Machine-learning estimates, not calculations

When Fm-3m YSb(100) on R-3m CuRhO2(01-12) is calculated with ML-estimated r2SCAN+rVV10 (remark: this method failed a lab check: work of separation), the work of separation is 1.8 J/m².

We ran ML-estimated r2SCAN+rVV10 on Ti2AlN (10-10) grown on hafnium (10-10) and found that its work of separation is 2.8 J/m².

When tantalum arsenide (101) grown on copper (111) is calculated with ML-estimated r2SCAN+rVV10, the work of separation is 2.6 J/m².

We ran ML-estimated r2SCAN+rVV10 on FeNi3 (100) grown on palladium monotelluride (10-10) and found that its work of separation is 2.3 J/m².

When bismuth tantalate (010) grown on Ba5Ta4O15 (0001) is calculated with ML-estimated r2SCAN+rVV10, the work of separation is 1.1 J/m².

We ran ML-estimated r2SCAN+rVV10 on HoTl (100) grown on erbium oxyselenide (01-11) (remark: this method failed a lab check: work of separation) and found that its work of separation is 2 J/m².

When 1T'-MoTe2 (001) grown on lithium zinc phosphide (110) is calculated with ML-estimated r2SCAN+rVV10 (remark: this method failed a lab check: work of separation), the work of separation is 0.3 J/m².

We ran ML-estimated r2SCAN+rVV10 on ruthenium aluminide (100) grown on hexagonal niobium nitride (10-11) and found that its work of separation is 5.1 J/m².